Estimated by a model fitted to DFT

Within ML-estimated HSE06, the Ba_Hf-Mo_Hf pair in m-HfO2 (remark: shallow levels aren't counted) is found to have a ε(+3/+2) referenced to the valence band edge of 0.17 eV.